Machine-learning estimates, not calculations

Compound & Space group & Case & Theory & Activation energy for migration [eV] \\
\hline
SiC & P63mc & Ca atom at an interstitial site [+2], 4H & ML-HSE06 & 2.45 \\